# Output of a DFT surrogate

compound & symmetry & system & functional & remark & result \\
\hline
Cd$_{3}$SeS$_{2}$ & Fdd2 & S on the Cd site & ML-HSE06 & further charges may be stable & acceptor ionization energy (0/−) 1.57 eV \\
tetragonal Si$_{3}$Ge(110) [diamond structure (100)] deposited on rhombohedral BaTiO$_{3}$(11-20) & - & - & ML-r²SCAN+rVV10 & this method failed a lab check & interfacial work of separation 1.63 J/m² \\